Machine-learning estimates, not calculations

With surrogate r2SCAN+rVV10, we obtain for a tetragonal VNi3 (101)/tetragonal Ta2B (101) junction an interfacial work of separation of 5.82 J/m^2.